# Values estimated by a neural network for possibly hypothetical materials

Calculations on the (100) surface of Ni2GeSn (Pnma) with an ML model of the study of adsorption in HSE06+D4 (starting from r2SCAN's structures) yield an energy change on chlorine adsorption using the HSE06 hybrid functional with Grimme's D4 dispersion of -1.15 eV. Calculations on NdScO3(100)/BaZrO3(110) with ML-r2SCAN+rVV10 with HSE06 band edges (remark: 4f levels left out) yield a valence-band edge of NdScO3 above that of BaZrO3 of 0.04 eV. With ML-DFT-r2SCAN, we obtain for crystalline Ru3Al on amorphous HfO2 with 2 O/nm² between them (remark: a learned potential made the glass) an unrelaxed work of adhesion of 2.03 J m-2. With ML-DFT-r2SCAN, we obtain for BBrMg2N2 (R-3m, rhombohedral) a compression modulus of 75 GPa.